Approximate values from a learned model (not first-principles results).

K3PuO4(OH)2·2H2O in No. 14 / ML-r²SCAN / high-frequency dielectric constant 2.81
Ge0.28125Si0.71875/Ge interface, coherently strained to (001)-oriented Si / ML-HSE06 with spin–orbit coupling (remark: this method failed a lab check) / valence band step from Ge to Si0.71875Ge0.28125 -0.77 eV
amorphous Si0.54Ti0.36Mg0.1O1.63N0.18 / ML-r²SCAN (remark: a learned potential made the glass) / formation energy per atom -2.75 eV/atom
francium lithium scandium fluoride (Fr2LiScF6) in No. 74, (011) surface, from the bulk band edges / ML-HSE06 / ionization potential (IP) 8.14 eV
Pnnm PtO2(010) on P63/mmc WSe2(0001) / ML-r2SCAN+rVV10 with HSE06 band edges / valence band step from WSe2 to PtO2 -1.27 eV
YB12 on diamond(110) / ML-r2SCAN with HSE06 band edges (remark: this method failed a lab check) / electron injection barrier 4.49 eV
Li in P6/mmm, Li migration by the vacancy mechanism, path: the easiest / ML-r2SCAN on a learned potential's paths / migration barrier 0.05 eV
hafnium tin oxide (HfSnO4) in No. 12 / ML-r²SCAN / optical dielectric constant calculated with r2SCAN 3.90
bcc Ta(110) on top of tetragonal InGaAs2(001) [zincblende (100)] / ML-r2SCAN+rVV10 with HSE06 band edges (remark: this method failed a lab check) / electron injection barrier 0.15 eV
amorphous As8Te46S46 (at.%) / ML-r2SCAN+rVV10 (remark: a learned potential made the glass) / E-modulus 16.5 GPa
rubidium magnesium hydride (Rb2MgH4) in No. 139, Mg self-interstitial / ML-HSE06 (remark: further charges may be stable) / (+/0) level relative to the valence band maximum 3.11 eV
vanadium niobium oxide (V3NbO10) in No. 1 / ML-r2SCAN+rVV10 / shear modulus G 54 GPa
amorphous As16Ge26Ga32Se26 / ML-r²SCAN (remark: a learned potential made the glass) / zero-frequency dielectric constant 17.4
monoclinic Pb2O3(100)/orthorhombic PbZrO3(100) interface / ML-r2SCAN+rVV10 with HSE06 band edges / valence band step from PbZrO3 to Pb2O3 -0.62 eV
amorphous Ge22Si8As41Te29 (at.%) / ML-r2SCAN+D3 (remark: a learned potential made the glass) / formation energy per atom 0.07 eV/atom
solid solution of tellurium in platinum at a temperature of 900 K / ML-r²SCAN / Gibbs energy of GB segregation -0.70 eV